These notes report only estimates from a machine-learned model of what the named methods would give, not calculations or measurements. Some random noise has been added.

For the Ag(111)/Ti-terminated Mn5Si3-structured Ti$_5$Si$_3$(10$\bar{1}$1) interface after the addition of Si at 4.1 atoms per nm² (remark: this method has passed no lab check, and failed one on pairs that react), ML-r²SCAN+rVV10 gives the relaxed work of adhesion as 1.9 J m-2.
For C on N's site next to interstitial Al in beta-Si3N4 (P63/m), the association energy (neutral pair from neutral constituents, > 0 is attractive) at the ML-HSE06 level of theory is about 4.5 eV.
Based on ML-r2SCAN, the segregation energy (negative when the best interface site is more stable than a site inside the semiconductor) for Mn at an interstitial site located at the SiGe(110)/ZrSi$_2$ boundary (remark: an idealized interface) is estimated at -2.10 eV.
Modelling the C_Si substitutional defect in the interfacial region of Gd$_3$Si$_5$ (AlB2 type with ordered vacancies)/SiGe(001) (remark: an idealized interface) with ML-r2SCAN, one finds that the interfacial segregation energy (energy at the preferred interface site, taking the semiconductor interior as zero) is about -1.07 eV.
System: the complex formed when a single Zn interstitial joins the dopant-decorated vacancy Bi3V in Si (silicon); functional: ML-HSE06; sequential binding energy (energy with which the preformed neutral cluster holds one further neutral interstitial): 3.0 eV.
With ML-HSE06, the binding energy (energy cost of separating the pair) for neutral defects for the gallium–nickel complex (Ga_Mo–Ni_i) in 2H-MoS2 is 0.99 eV.
With the ML-HSE06 functional, the binding energy of the complex (neutral defects, energy released on pairing) for the zirconium–silicon complex (Zr_{Ga}–Si_{O}) in beta-Ga2O3 (C2/m) works out to -0.8 eV.
With exchange and correlation described by ML-r2SCAN, the interfacial work of separation (both surfaces relaxed, impurity retained by the one that binds it more strongly) for a film of Au(111) on Mo-terminated CuAl2-structured Mo$_2$B(001) with 0.41 ML of Cl at the interface (remark: not checked against measurements) is about 0.3 J m-2.
In ML-r2SCAN, the interface segregation energy (referenced to the dopant inside the semiconductor, negative if the best interface site attracts it) associated with a single P atom replacing Si at the boundary between Si(111) and a film of ZrC (remark: an idealized interface) is -1.1 eV.
